ML-DFT (r2SCAN) predicts that La$_{5}$IrZn$_{4}$ (space group No. 123) has a formation energy per atom of -0.40 eV atom⁻¹.
ML-DFT (r2SCAN) predicts that Li$_{4}$Cr$_{3}$Mg$_{3}$V$_{2}$O$_{16}$ (space group No. 8) has a formation energy per atom of -2.49 eV atom⁻¹.